According to ML-r²SCAN+rVV10 with HSE06 band edges, cubic ScAl3 (100)/cubic PbTe (100) (remark: this method failed a lab check) has an Ec − EF at the interface of -0.35 eV.
At the ML-r2SCAN meta-GGA level, triclinic Al7In24YN32 in No. 1 shows a CBM effective mass of 0.146 mₑ.
At the ML-r²SCAN+rVV10 with HSE06 band edges level, Sb(0001) on BeO(11−20) (wurtzite structure) shows an Ec − EF at the interface of 5.37 eV.
At the ML-r²SCAN+rVV10 level, YTh2AgRhAu4 in Amm2 shows a shear modulus of elasticity of 36.3 GPa.
According to ML-r2SCAN meta-GGA, the neutral Co vacancy in trigonal CoC4 in No. 164 (in the cobalt-rich limit) has a ΔEf of 1.53 eV.
At the ML-r2SCAN meta-GGA level, trigonal Au3RhZn6La4 in No. 143 shows a bulk resistivity at room temperature of 86 uOhm cm.
According to ML-HSE06 hybrid DFT, NaBaCuF6 in P312 has an estimated Eg of 4.21 eV.
According to ML-r2SCAN meta-GGA, the (21-34) facet of rhombohedral CrSc3O6 in No. 148 has a valence band maximum below the vacuum level of 4.38 eV.
At the ML-r2SCAN meta-GGA level, the (0001) facet of trigonal Zn2LaBaGe2 in No. 164 shows a vacuum work function of 1.86 eV.
According to ML-r2SCAN meta-GGA, cubic Ca4RaTe2Se3 in No. 225 (temperature: 300) has an average LTC at 300 K excluding isotope scattering, from r2SCAN Boltzmann transport calculations of 3.3 W/mK.
According to ML-HSE06 on a learned potential's paths, H_i diffusion in triclinic C12H28N2O4Pd in No. 2 (ion charge: 2, path: the easiest) has a migration energy ΔEm of 0.58 eV.
According to ML-DFT (PBEsol), the (111) facet of cubic CoMg3Si4 in No. 229 has a vacuum work function of 3.94 eV.
According to ML-r2SCAN meta-GGA, Ru5AlCd4 in Cm has a bulk modulus K of 139 GPa.
According to ML-r2SCAN meta-GGA, cubic IrRuZrHf in No. 216 has an estimated Eg of 0.00 eV.
At the ML model of an optimally tuned hybrid with spin-orbit coupling level, tetragonal AlScAs2O8 in No. 127 shows an estimated Eg of 5.67 eV.
At the ML-r²SCAN+rVV10 level, amorphous 52.7Al2O3–24.4SiO2–22.9MgO (mol%) (remark: a learned potential made the glass) shows a dens. of 2.99 g/cm3.